Surrogate-model predictions for known or invented materials

formula; method; remark; DC dielectric constant
amorphous Nb45Pb45Zr10 oxide; ML-r2SCAN meta-GGA; a learned potential made the glass; 23.9
amorphous In76Sn10Si9Hf5 oxide; ML-r2SCAN meta-GGA; a learned potential made the glass; 15.3
amorphous As₃₀Ge₃₂Se₃₈; ML-r2SCAN meta-GGA; a learned potential made the glass; 14.8
amorphous As29Ge19Se19S33; ML-r2SCAN meta-GGA; a learned potential made the glass; 9.2
amorphous Al65B22Na8Si5 oxide; ML-r2SCAN meta-GGA; a learned potential made the glass; 6.90
amorphous Si₀.₉₄Ta₀.₀₆O₂.₀₃; ML-r2SCAN meta-GGA; a learned potential made the glass; 4.12
amorphous Ge₁₄Hf₁₄Te₇₂; ML-r2SCAN meta-GGA; a learned potential made the glass; 25.7
amorphous Si₀.₆₇La₀.₃₃OxNy (N/(N+O) = 0.52); ML-r2SCAN meta-GGA; a learned potential made the glass; 14.2
amorphous In₀.₆₁Zn₀.₃W₀.₀₉O₁.₄₈₅; ML-r2SCAN meta-GGA; a learned potential made the glass; 16.8
amorphous As₄₉Ge₂₈Si₂₃; ML-r2SCAN meta-GGA; a learned potential made the glass; 16.6
amorphous Ta₀.₈₅Si₀.₁₅O₂.₄₂₅; ML-r2SCAN meta-GGA; a learned potential made the glass; 15.4
amorphous Nb₀.₄₄W₀.₄Mg₀.₁₆O₂.₄₆; ML-r2SCAN meta-GGA; a learned potential made the glass; 13.4
amorphous As₃₁Se₆₉; ML-r2SCAN meta-GGA; a learned potential made the glass; 10.4
amorphous Al82Hf15Zr3 oxide; ML-r2SCAN meta-GGA; a learned potential made the glass; 10.6
amorphous Zn₀.₆₈Ti₀.₃₂O₁.₃₂; ML-r2SCAN meta-GGA; a learned potential made the glass; 18.4
amorphous Si₀.₅₅H₀.₂₇N₀.₁₈ (ρ = 2.561 g/cm³); ML-r2SCAN meta-GGA; a learned potential made the glass; 13.2